{"compound": "Cu2B2SeS3", "space_group": "No. 5", "system": "iodine atom occupying a sulfur lattice site", "method": "ML-HSE06 hybrid DFT", "remark": "further charges may be stable", "(+1/0) CTL above the VBM [eV]": 1.91}
{"compound": "La2MgO4", "space_group": "No. 55", "system": "interchange of one O atom and one La atom, charge: 0", "method": "ML-r2SCAN meta-GGA", "formation energy of a close antisite pair [eV]": 6.95}
{"compound": "ZrSeO", "space_group": "P213", "method": "ML-GW (G0W0@r2SCAN)", "predicted band gap [eV]": 3.33}
{"compound": "amorphous B79Hf14Al7", "method": "ML-r2SCAN meta-GGA", "remark": "a learned potential made the glass; the modulus is about 15% above a fully relaxed glass's", "modulus of elasticity in tension [GPa]": 224}
{"compound": "Cu3VTeCl5", "space_group": "P31", "system": "temperature: 300", "method": "ML-r2SCAN+rVV10", "κ_L (avg., isotopically pure, 300 K, r2SCAN-BTE) [W m-1 K-1]": 0.82}
{"compound": "SiO2–TiO2 glass (92 mol% SiO2, 8 mol% TiO2)", "method": "ML-r2SCAN meta-GGA", "remark": "a learned potential made the glass", "ε_s": 4.11}
{"compound": "Fm-3m InTe(100) on P63/mmc Sc2O2S(0001)", "method": "ML-r2SCAN+rVV10 with HSE06 band edges", "remark": "this method failed a lab check", "n-type barrier height [eV]": 1.43}
{"compound": "CaAl2O(BO3)2", "space_group": "No. 167", "system": "titanium atom occupying an aluminum lattice site, defect formation energy minimized over growth conditions", "method": "ML-r2SCAN with HSE06 band edges", "remark": "further charges may be stable", "defect formation enthalpy with the Fermi energy at midgap [eV]": 0.36}